Within ML-DFT-HSE06, Cr14Ni3Al4Si14 (Cmmm) is found to have an estimated E_g of 0.00 eV. Within ML-r2SCAN+rVV10, amorphous 57CaO-43HfO2 (mol%) (remark: a learned potential made the glass) is found to have a ΔE_form of -3.46 eV per atom. Au3PtTi2Zn12 (P-6m2, hexagonal) was studied in ML-DFT-r2SCAN, where its shear modulus G equals 40.7 GPa. Y8Hf6Ti12Sn3Pd (P4/n) was studied in ML-DFT-r2SCAN, where its Drude plasma energy ħΩ_p equals 1.56 eV. The (110) surface of SiSe2 (Ibam) (from the bulk band edges) was studied in ML-DFT-HSE06, where its VBM depth below vacuum equals 6.24 eV. Within an ML model of a learned potential, amorphous 28.3Al2O3-55.1SiO2-16.7Y2O3 (mol%) is found to have a mass density of 3.20 g/cm^3. AuAl2 (111)/ML BiOI was studied in ML-r2SCAN+rVV10, where its unrelaxed work of separation W_sep equals 0.34 J/m^2. Within ML-r2SCAN+rVV10, C2H8Cl5Hg2N (P21/c, monoclinic) is found to have a ΔE_f of -0.53 eV per atom. Within ML-DFT-r2SCAN, CaGe2O5 (C2/c) is found to have a hole effective mass of 3.4 m_e. Within ML-DD-RSH-CAM, a selenium-on-antimony antisite defect in Li8Sb2Se (I41md, tetragonal) (remark: further charges may be stable) is found to have a transition level ε(+/0) measured from the VBM of 1.87 eV. Within ML-DFT-r2SCAN, the (10-11) surface of RbNbSe2 (P63/mmc) (from the bulk band edges) is found to have a VBM depth below vacuum of 2.85 eV. Within ML-r2SCAN with HSE06 band edges, potassium in an interstitial position in CuSe7SiTb3 (P63, hexagonal) (in the growth limit that most favours this defect) (remark: further charges may be stable) is found to have a ΔH_f (E_F = E_VBM + E_g/2) of 3.31 eV. Within an ML model of a learned potential, a-Ta16Se67Te17 is found to have a mass density of 4.94 g/cm^3. Ca3NiP3Rh2 (I-4, tetragonal) was studied in ML-DFT-r2SCAN, where its shear modulus G equals 48.3 GPa. Within ML-DFT-r2SCAN, amorphous Co77Ti23 oxide (remark: a learned potential made the glass) is found to have an ε_s of 17.0. Mn2RhSi (F-43m, cubic) was studied in ML-DFT-r2SCAN, where its Drude plasma energy ħΩ_p equals 3.40 eV. Cs2F6FeNa (Fm-3m, cubic) was studied in ML-r2SCAN, quasi-harmonic to first order, where its r2SCAN-calculated average linear thermal expansivity at T = 300 K equals 30.8 10⁻⁶/K. Within ML-DFT-HSE06, Cl2H24Ir34O6 (P-1, triclinic) is found to have an estimated E_g of 0.06 eV. Cd6Hg11S3Se6Te8 (P-1, triclinic) was studied in ML-DFT-r2SCAN, where its isotopically pure average lattice thermal conductivity at 300 K (r2SCAN, BTE) equals 0.38 W/mK. LuO3Y (Pnma, orthorhombic) was studied in ML-DFT-r2SCAN, where its static k value equals 30.8. Within ML-r2SCAN+rVV10 with HSE06 band edges, CoAl(110) on La2SiO5(−101) (X1 oxyorthosilicate structure) is found to have an electron barrier height of 2.70 eV. Within ML-r2SCAN+rVV10, Ge4H12Pb3C2O3 (P-1, triclinic) is found to have a CBM effective mass of 0.68 m_e. Within ML-r2SCAN+rVV10 with HSE06 band edges, Fm-3m Al(111) on R-3m KNdTe2(10-11), fit 2 (remark: this method failed a lab check; 4f levels left out) is found to have an electron barrier height of 0.52 eV. Within ML-r2SCANh, CrFe2N6P3 (Pmn21, orthorhombic) (remark: without LO-TO splitting) is found to have an ω_max(Γ) of 1079 1/cm. Nickel substituting for copper in Cu2HfTe3 (C2/m, monoclinic) (in the growth limit that most favours this defect) was studied in ML-r2SCAN with HSE06 band edges (remark: further charges may be stable), where its ΔH_f (E_F = E_VBM + E_g/2) equals 0.59 eV. amorphous 78.8SnO2-21.2Al2O3 (mol%) was studied in ML-r2SCAN with HSE06's shift (remark: a learned potential made the glass; this method failed a lab check), where its estimated Tauc gap equals 2.77 eV. Co2Ga3O12SrYb3 (P-1, triclinic) was studied in ML-r2SCAN+U, where its estimated E_g equals 0.47 eV. The dilute limit of Al doping in Zr (P6/mmm, hexagonal) was studied in ML-DFT-r2SCAN, where its heat of solution with respect to the pure elemental solute equals -0.75 eV. CuIn2N5Si2 (P21, monoclinic) was studied in ML-DFT-r2SCAN, where its K_0 equals 178 GPa. Within ML-DFT-r2SCAN, Ba4MnS5 (I4, tetragonal) is found to have an electronic part of the relative permittivity at the r²SCAN level of 4.78. bilayer Nb3Te2 was studied in ML-r2SCAN+rVV10 (remark: this method failed a lab check), where its separation work equals 0.446 J/m^2. a (11-20)-oriented CGe surface (P3m1, trigonal) was studied in ML-DFT-r2SCAN, where its VBM depth below vacuum equals 5.45 eV.